Surrogate-model predictions

Within surrogate HSE06, Ta substituting for Hf beside a Nb atom occupying a Hf site in polar orthorhombic HfO2 [Pca21] (remark: shallow levels aren't counted) is found to have a (-4/-5) level measured from the valence band maximum of 5.68 eV.

Within ML-predicted HSE06, the Be_Al substitutional defect next to one O atom in an interstitial position in α-Al2O3 (remark: shallow levels aren't counted) is found to have a transition level above valence band (0/-1) of 2.12 eV.

Within ML-estimated HSE06, a nearest-neighbor pair of a Ta_Hf substitution and a Fe_Hf substitution in HfZrO4 [Pc] (an ordered alloy) (remark: shallow levels aren't counted) is found to have a (+3/+2) level measured from the valence band maximum of 0.33 eV.

Within ML-estimated HSE06, a nearest-neighbor pair of substitutional C on the N sublattice and an As atom occupying a N site in wurtzite AlN (remark: shallow levels aren't counted) is found to have a +2/+1 ionization level above the VBM of 1.09 eV.

Within ML-estimated hybrid DFT (HSE06), Be on Si's site next to interstitial vanadium (V, which isn't a vacancy) in β-Si3N4 [P63/m] (remark: shallow levels aren't counted) is found to have a (0/-1) defect level above the top of the valence band of 3.6 eV.

An interstitial F atom and the Be_Ga substitutional defect on neighbouring sites in zinc-blende GaSb [F-43m] was studied in estimated HSE06 (remark: shallow levels aren't counted), where its location of ε(0/-2) above the valence band edge equals 0.43 eV.

Within ML-estimated HSE06, the 1NN complex of the Na interstitial with In occupying one Hf site in hafnon (HfSiO4) (remark: shallow levels aren't counted) is found to have a location of ε(0/-2) above the valence band edge of 6.51 eV.

The In_Ga-N_i complex in zinc-blende GaAs was studied in surrogate HSE06 (remark: shallow levels aren't counted), where its transition level above valence band (+1/0) equals 0.29 eV.

Ge on the Mg sublattice and the Mg vacancy side by side in periclase (MgO) was studied in ML-predicted HSE06 (remark: shallow levels aren't counted), where its +1/0 charge-state transition energy above the VBM equals 0.45 eV.

Within surrogate HSE06, Ta on the In sublattice and a single Zn atom replacing In side by side in bixbyite In2O3 (remark: shallow levels aren't counted) is found to have a +2/+1 level, VBM-referenced of 0.21 eV.

Within ML-predicted HSE06, interstitial Zn beside Sb replacing a Zn atom in InGaZnO4 [P2/m] (an ordered alloy) (remark: shallow levels aren't counted) is found to have a transition level above valence band (+3/+1) of 2.41 eV.

Within ML-predicted HSE06, one Cl atom in place of a host C atom in the first coordination shell of O substituting for C in 4H-SiC (remark: shallow levels aren't counted) is found to have a 0/-1 thermodynamic level (from VBM) of 2.83 eV.